Approximate values from a learned model for real and hypothetical materials (not calculations)

With ML-DFT (r2SCAN), we obtain for Sr2HoCu2FeO7 (space group Ima2) a hole eff. mass of 0.60 mₑ.
Calculations on ZrGd2O5 (space group Cmcm, No. 63) with ML-DFT (r2SCAN) yield a hole eff. mass of 2.24 mₑ.
Calculations on Zn6U3Li3Sr2S18 (space group P-1, No. 2) with ML-DFT (r2SCAN) yield a hole eff. mass of 7.0 mₑ.
Calculations on ordered Cs0.8Rb0.2As0.2P1.8 (space group Fmmm, No. 69) with ML-r²SCAN+rVV10 yield a hole eff. mass of 1.64 mₑ.